# Properties predicted by machine learning for real and hypothetical materials

- MgTi2Ni3O8 [Cmmm]: ML-r²SCAN B_0 180 GPa
- CsKTi6O13 [Cm]: ML-r²SCAN heat of formation -3.18 eV/atom
- Si3Sb [Pm-3n]: ML-r²SCAN heat of formation 0.21 eV/atom
- MgMo4Rh4Au2O18 [R-3]: ML-r²SCAN+U (remark: without LO-TO splitting) highest-frequency Γ mode without LO–TO splitting 858 cm-1
- α-Ta(110)/orthorhombic Si2CN4(100) interface: ML-r²SCAN+rVV10 with HSE06 band edges (remark: this method failed a lab check) barrier height Φ_Bn 2.84 eV
- Ba2InC [P63/mmc], one barium and one indium atom with their lattice sites swapped, charge: 0: ML-r²SCAN E_f (close antisite pair) 1.98 eV
- SrSnV2O8 [C2/m]: ML-HSE high-frequency dielectric constant 3.25
- Ti5Si3C [P63/mcm]: ML-r²SCAN ρ(300 K) 65 micro-ohm cm
- W3Rh electrode on amorphous HfO2, with 4.5 O/nm² at the interface: ML-r²SCAN (remark: a learned potential made the glass; this method failed a lab check) EWF 4.46 eV
- Na2HfSeS2 [C2/m]: ML-r²SCAN+rVV10, quasi-harmonic to first order mean linear thermal expansion coefficient at room temperature from r2SCAN 18.7 ppm/°C
- AgBePO4 [Pna21]: ML-HSE high-frequency dielectric constant 2.96
- CaZn2N2 [P-3m1], V_N: ML-DD-RSH-CAM (remark: further charges may be stable) E(+/0) - E_VBM 2.20 eV
- h-BN monolayer contacted by AuIn2(111): ML-r²SCAN+rVV10 W_ad (unrelaxed) 0.28 J m-2
- Sr7Ca5Bi3N5 [C2/c], (1 0 1) facet: ML-RPBE DFT-RPBE adsorption energy E_ads of N 0.46 eV
- C6H4Br2FeN2S [P21/m]: ML-HSE predicted band gap E_g 2.68 eV
- HfNb5Mo6 [Immm]: ML-r²SCAN shear modulus μ 60 GPa
- Ca [P63/mmc], dilute Ge solute: ML-r²SCAN enthalpy of solution from the pure element -0.98 eV
- cubic Cu3VS4(100) covered by orthorhombic CoGe2(201): ML-r²SCAN+rVV10 (remark: this method failed a lab check) work of separation (WoS) 0.98 J m-2
- TiSn3O8 [Immm], Sb_Sn: ML-HSE (remark: further charges may be stable) acceptor ionization energy (0/−) 3.71 eV
- a-InGeSe (atomic ratio In:Ge:Se = 17:32:51): ML-r²SCAN+rVV10 (remark: a learned potential made the glass) formation energy per atom -0.27 eV/atom
- a-Si–Ti–O–N (25.9 at.% Si, 11.6 at.% Ti, 37.5 at.% O and 25 at.% N): ML-r²SCAN (remark: a learned potential made the glass) predicted E_g including tail states 1.92 eV
- PdGeF6 [R-3]: ML-r²SCAN (remark: without LO-TO splitting) highest-frequency Γ mode without LO–TO splitting 635 cm-1
- MoSSe monolayer (S side down) contacted by Rh(110): ML-r²SCAN+rVV10 W_ad (unrelaxed) 1.83 J m-2
- Mg3Ni6As2P4 [Immm], (011) surface: ML-RPBE E_ads of OH (RPBE) -0.62 eV
- Ta2B [P-3m1], Ta migration by the vacancy mechanism, path: the easiest: ML-r²SCAN on a learned potential's paths activation energy for migration 2.61 eV
- LiThSb2 [Pbcm], (1 0 0) facet: ML-r²SCAN work function 3.85 eV
- Co4Ni5Pt9 [Cmmm]: ML-r²SCAN predicted band gap E_g 0.00 eV
- CsFe(SO4)2 [P-3], evaluated at temperature T = 300 K: ML-r²SCAN+U isotopically pure lattice thermal conductivity 1.59 W/mK
- interface of SiGe (Ge fraction 0.65625) with In0.125Al0.4375Ga0.4375As on Si0.21875Ge0.78125(001): ML-HSE06 + SOC (remark: this method failed a lab check) valence band offset of Si0.34375Ge0.65625 with respect to In0.125Al0.4375Ga0.4375As 0.45 eV
- orthorhombic Cr3C2(001)/rhombohedral BiAlO3(11-20) interface: ML-r²SCAN+rVV10 with HSE06 band edges (remark: this method failed a lab check) barrier height Φ_Bn 0.82 eV
- Ag2ZnSnSe3S [Cm]: ML-r²SCAN+rVV10 (remark: without LO-TO splitting) highest-frequency Γ mode without LO–TO splitting 322 cm-1
- La2Mg2CuAs3 [P63/mmc]: ML-r²SCAN+rVV10 shear modulus μ 46.9 GPa